{"formula": "NaCr3S5", "sg": "C2/m", "case": "for T = 300 K", "xc": "ML-r²SCAN", "Wigner coherence term as a percentage of total κ_L": 5.3}
{"formula": "Ca2HoTaS6", "sg": "P21/c", "case": "for T = 300 K", "xc": "ML-r²SCAN", "Wigner coherence term as a percentage of total κ_L": 20.0}
{"formula": "Sc6InCoW9N20", "sg": "Pna21", "case": "at 300 K", "xc": "ML-r²SCAN", "Wigner coherence term as a percentage of total κ_L": 2.4}
{"formula": "Gd2W3O12", "sg": "C2/c", "case": "at 300 K", "xc": "ML-r²SCAN", "Wigner coherence term as a percentage of total κ_L": 23.5}